Q: What does ML-GGA-PBEsol give for CsKV6Si16Mo6 in P-4m2?
A: The shear modulus is 69 GPa.

Q: What does ML-r²SCAN give for Na8La10N2S17 in Cm?
A: The shear modulus is 27.3 GPa.

Task: estimate the ML-r2SCAN+U result for Y2Sr2O5 in Pbam.
Answer: shear modulus 51 GPa

Q: What does ML-r2SCAN+U give for LiCaInF6 in P-31c?
A: The shear modulus is 30.3 GPa.